{"compound": "Bi2VSe4", "space_group": "C2/m, #12", "method": "ML-r2SCAN+rVV10", "electron effective mass [m₀]": 0.4}
{"compound": "Sb2NiN4", "space_group": "Ibam, #72", "method": "ML-r²SCAN", "electron effective mass [m₀]": 0.5}
{"compound": "NaSrHgBi", "space_group": "F-43m", "method": "ML-r2SCAN+rVV10", "electron effective mass [m₀]": 0.14}
{"compound": "As7PSO7F24", "space_group": "C2", "method": "ML-r2SCAN+rVV10", "electron effective mass [m₀]": 3}
{"compound": "CuPdBrCl3", "space_group": "Pbam", "method": "ML-r2SCAN+rVV10", "electron effective mass [m₀]": 4}
{"compound": "WO(As2O7)", "space_group": "Pnma, #62", "method": "ML-r2SCAN+rVV10", "electron effective mass [m₀]": 1.3}
{"compound": "Pr6OsBr10", "space_group": "P-1, #2", "method": "ML-r2SCAN+rVV10", "electron effective mass [m₀]": 7}
{"compound": "Cs3PaF8", "space_group": "I4/mmm, #139", "method": "ML-r²SCAN", "electron effective mass [m₀]": 48}
{"compound": "GdFeS3", "space_group": "P63cm, #185", "method": "ML-r2SCAN+U", "electron effective mass [m₀]": 4}
{"compound": "Cu2Si2O5", "space_group": "C2", "method": "ML-r2SCAN+U", "electron effective mass [m₀]": 0.8}
{"compound": "YAgTeSe", "space_group": "P1", "method": "ML-r2SCAN+rVV10", "electron effective mass [m₀]": 0.6}
{"compound": "Sn2H8Cl3CuRh", "space_group": "P-1, #2", "method": "ML-r2SCAN+rVV10", "electron effective mass [m₀]": 1.3}
{"compound": "KZnBr3", "space_group": "C2/m, #12", "method": "ML-r2SCAN+rVV10", "electron effective mass [m₀]": 0.4}
{"compound": "TiSiS4", "space_group": "I222, #23", "method": "ML-r²SCAN", "electron effective mass [m₀]": 1.8}
{"compound": "Cs2KRbIn4Cl8", "space_group": "P2/m, #10", "method": "ML-r2SCAN+rVV10", "electron effective mass [m₀]": 0.7}
{"compound": "BaHBr (barium hydride bromide)", "space_group": "P4/nmm, #129", "method": "ML-r2SCAN+rVV10", "electron effective mass [m₀]": 0.5}